Surrogate-model predictions

## zinc-blende SiC, O on C's site next to interstitial N
ML-HSE06 results
defect-pair binding energy for O_C(+2) + N_i(-1) → O_C–N_i(+1): 2.8 eV